Estimated by a model fitted to DFT

a film of Zn (0001) [P63/mmc] on Ag2MoO4 (110) [Fd-3m] was studied in ML-predicted r2SCAN+rVV10 (remark: this method failed a lab check: work of separation), where its W_sep equals 1.14 J/m^2.
Within ML-predicted r2SCAN+rVV10, a film of Ni3C (10-14) [R-3c] on P (010) [Cmce] (remark: this method failed a lab check: work of separation) is found to have a W_sep of 3.14 J/m^2.
F-43m CuCl(100) on Fm-3m NaCl(100) was studied in ML-predicted r2SCAN+rVV10, where its W_sep equals 0.4 J/m^2.
a film of LaSb (100) [Fm-3m] on Zn2V2O7 (021) [C2/m] was studied in ML-predicted r2SCAN+rVV10 (remark: this method failed a lab check: work of separation), where its W_sep equals 1.03 J/m^2.
Within ML-predicted r2SCAN+rVV10, a film of LaPb3 (100) [Pm-3m] on HoRh (110) [Pm-3m] is found to have a W_sep of 1.9 J/m^2.
Within ML-predicted r2SCAN+rVV10, a film of Ta (111) [Im-3m] on CaZn2P2 (0001) [P-3m1] (remark: this method failed a lab check: work of separation) is found to have a W_sep of 3.09 J/m^2.
Within ML-predicted r2SCAN+rVV10, Fm-3m SrO(100) on P63mc CdS(10-10) is found to have a W_sep of 0.73 J/m^2.
Within ML-predicted r2SCAN+rVV10, P6/mmm YSi2(10-11) on Cmcm YGe(111) is found to have a W_sep of 1.61 J/m^2.
a film of PtCoO2 (0001) [R-3m] on ZrNi3 (10-10) [P63/mmc] was studied in ML-predicted r2SCAN+rVV10, where its W_sep equals 5.8 J/m^2.
Within ML-predicted r2SCAN+rVV10, a film of TaIr3 (111) [Pm-3m] on Bi2Te2Se (0001) [R-3m] (remark: this method failed a lab check: work of separation) is found to have a W_sep of 1.56 J/m^2.
Within ML-predicted r2SCAN+rVV10, a film of InGaAs2 (100) [P-4m2] [zincblende (110)] on CdS (11-20) [P63mc] is found to have a W_sep of 0.58 J/m^2.
Pnnm CrB4(101) on I-42m Ag2ZnSnS4(001) was studied in ML-predicted r2SCAN+rVV10 (remark: this method failed a lab check: work of separation), where its W_sep equals 1.04 J/m^2.
Within ML-predicted r2SCAN+rVV10, a film of Ni3Si (111) [Pm-3m] on ScPt3 (111) [Pm-3m] is found to have a W_sep of 3.86 J/m^2.
a film of Mn2Au (001) [I4/mmm] on CdSe (11-20) [P63mc] was studied in ML-predicted r2SCAN+rVV10 (remark: this method failed a lab check: work of separation), where its W_sep equals 1.42 J/m^2.
Within ML-predicted r2SCAN+rVV10, a film of VB2 (10-12) [P6/mmm] on ZnWO4 (111) [P2/c] (remark: this method failed a lab check: work of separation) is found to have a W_sep of 1.97 J/m^2.
Within ML-predicted r2SCAN+rVV10, a film of AuSn (10-10) [P63/mmc] on LaGa2 (10-12) [P6/mmm] is found to have a W_sep of 2.07 J/m^2.